Estimated by a model fitted to DFT

ML-HSE06 run on zinc-blende InP [F-43m], substitutional N on the P site in the first coordination shell of Ta on the In sublattice finished: binding energy when E_F lies at the conduction band's bottom = 0.34 eV
ML-HSE06 run on α-Al2O3, sodium in place of one aluminum atom paired with a vacancy on the aluminum site finished: pair binding energy (Na_Al(0) + v_Al(+1) → Na_Al–v_Al(+1)) = 2.06 eV
ML-predicted HSE06 run on zinc-blende ZnSe, C_Se-In_Zn pair (remark: shallow levels aren't counted) finished: (0/-1) level measured from the valence band maximum = 0.62 eV
surrogate HSE06 run on wurtzite GaN, single Sn atom replacing Ga and Ta on the Ga sublattice on neighbouring sites finished: binding energy of the complex formed via Sn_Ga(+1) + Ta_Ga(0) → Sn_Ga–Ta_Ga(+1) = 0.15 eV
ML-predicted HSE06 run on 4H-SiC [P63mc], complex of an extra Cr atom between lattice sites and the F_C substitutional defect at nearest-neighbour separation finished: complex binding energy with E_F at the conduction band's bottom = 2.63 eV
surrogate HSE06 run on α-quartz SiO2, Sc_Si-V_O complex finished: charge-neutral pair binding energy = 2.83 eV
ML-estimated HSE06 run on bulk 2H-WS2, Sc at a W site paired with an extra, interstitial Cr atom (remark: shallow levels aren't counted) finished: depth of the 0/-1 level below the CBM = 0.09 eV
ML-predicted HSE06 run on monoclinic ZrO2 [P21/c], nearest-neighbor pair of yttrium substituting for zirconium and an iron atom occupying a zirconium site finished: binding energy (positive if they attract) (Fe_Zr(+1) + Y_Zr(0) → Fe_Zr–Y_Zr(+1)) = 0.53 eV